ML-r2SCAN gives CaTh6Nb8Sn2O30 (Cc) an electron effective mass m* of 5.7 m_0.
ML-HSE06 predicts that interstitial O in Y2O3 (Ia-3) (remark: further charges may be stable) has a transition level ε(1+/0) measured from the VBM of 0.67 eV.
ML-r²SCAN with HSE06's shift gives Sn15Te32Se7S46 glass (remark: a learned potential made the glass; this method failed a lab check) a predicted Tauc band gap of 0.83 eV.
ML-r²SCAN and r²SCAN+rVV10 predicts that As4Pt7Se19S (P21) has an ε_s of 14.4.
ML-r²SCAN+rVV10 with HSE06 band edges gives P42/nmc HfO2(001) on Cmm2 V2MoO8(010) a valence band discontinuity ΔE_v (positive if higher in HfO2) of -0.72 eV.
ML-r2SCAN gives the Fe–Nb antisite pair in NbFe (I41md) (charge: 0) a formation energy of a pair of neighbouring anti-site defects of 0.79 eV.
ML-r2SCAN gives La24Ga7CuAgRh7 (P-3m1) an E_f of -0.54 eV atom⁻¹.
ML-r²SCAN+rVV10 predicts that Zr3WN6 (Ia-3) has an E_f of -1.45 eV atom⁻¹.
an ML model of a learned potential gives Ga18Si2As34Se46 glass a mass density of 4.48 g/cm3.
ML-r²SCAN with HSE06 band edges predicts that C on O's site in Sr6TiO8 (Fm-3m) (remark: further charges may be stable) has a transition level ε(1+/0) measured from the VBM of 2.87 eV.
ML-r²SCAN+rVV10 gives B40H24S2 (P-1) a hole effective mass m_p* of 7.1 m_0.
ML-r²SCAN+rVV10 predicts that InAl2P3 (Cmc21) (temperature: 300) has a κ_L (avg., isotopically pure, 300 K, r2SCAN-BTE) of 28.7 W/m·K.
ML-r2SCAN gives AuGa2 on an O-terminated diamond(100) substrate an interfacial energy γ of -2.21 J/m².
ML-r2SCAN predicts that BiAsSe3 (Pnma) has a r2SCAN electronic dielectric constant of 16.2.
ML-r²SCAN+rVV10 predicts that a tetragonal Ba2ZrO4(001)/hexagonal PtSb(10-10) stack (remark: this method failed a lab check) has a work of interfacial separation of 0.59 J/m².
ML-r2SCAN gives amorphous Se69W19La12 oxide (remark: a learned potential made the glass) a static dielectric constant of 11.2.
ML-HSE06+SOC gives the ZnxCd1−xTe (x = 0.125)/ZnSe heterojunction, strained to CdTe (110) (remark: this method failed a lab check) a valence band discontinuity ΔE_v (positive if higher in Zn0.125Cd0.875Te) of 0.18 eV.
ML-r2SCAN gives BiNbO4 (I41/a) (temperature: 300) a κ_L (avg., isotopically pure, 300 K, r2SCAN-BTE) of 1.63 W/m·K.
ML-r2SCAN gives Hf2MnPt3 (P63mc) a predicted band gap E_g of 0.00 eV.
ML-HSE06 gives the (130) surface of VOBrCl (C2) (from the bulk band edges) an ionization potential (IP) of 7.85 eV.
ML-r²SCAN+rVV10 with HSE06 band edges predicts that an orthorhombic Y3Ge5(010)/hexagonal ScAl3C3(0001) stack (remark: this method failed a lab check) has a Schottky barrier height for electrons of 0.52 eV.
ML-r2SCAN gives Be2Al19CuRu3 (Pmn21) an E_f of -0.28 eV atom⁻¹.
ML-r2SCAN predicts that the Cr impurity in W at T = 750 K has a free energy of grain boundary segregation of -0.59 eV.
ML-r2SCAN predicts that Rb6Te2O9 (C2/c) has a high-frequency relative permittivity of 2.74.
ML-r²SCAN+rVV10 predicts that the Sn(100)–sinoite-type Si2N2O(010) interface (remark: this method failed a lab check) has a work of separation (WoS) of 1.13 J/m².
ML-r²SCAN+rVV10 gives amorphous Zn52Mg23Hf20Sn5 oxide (remark: a learned potential made the glass) a Young's modulus E of 113 GPa.
ML-r²SCAN+U predicts that elpasolite Cs2KFeF6 (at a temperature of 300 K) has a lattice thermal conductivity κ_l in the absence of isotopic disorder of 1.20 W/m·K.
ML-r²SCAN+rVV10 with HSE06 band edges gives cubic SrTe(100) covered by orthorhombic BaI2(101) a valence band discontinuity ΔE_v (positive if higher in BaI2) of -1.53 eV.
ML-r²SCAN+rVV10 with HSE06 band edges gives Ge incorporated on the In sublattice in ScInTeSe (R3m) (remark: further charges may be stable) a transition level ε(1+/0) measured from the VBM of 0.14 eV.
an ML model of a dielectric-dependent hybrid+SOC gives the SrSnxTi1−xO3 (x = 0.25)/Ba0.5Sr0.5Ti0.25Ge0.75O3 heterojunction, strained to SrTiO3 (001) (remark: this method failed a lab check) a valence band discontinuity ΔE_v (positive if higher in SrSn0.25Ti0.75O3) of -0.18 eV.
ML-r2SCAN predicts that FeCu5Si2 (P4/mmm) has a predicted band gap E_g of 0.00 eV.
ML-r²SCAN+rVV10 with HSE06 band edges predicts that 1L-MoTe2/IrTe2 (remark: this method failed a lab check) has a Schottky barrier height for electrons of 0.87 eV.